# Neural-network predictions for known or invented materials

* SiMgScOxNy glass (Si:Mg:Sc = 59:25:16, O:N = 90:10): ML-DFT-HSE06 (remark: a learned potential made the glass) predicted electronic gap counting tail states 4.80 eV
* Si0.5Ba0.43Mg0.07O1.5 glass: ML-DFT-HSE06 (remark: a learned potential made the glass) predicted electronic gap counting tail states 5.26 eV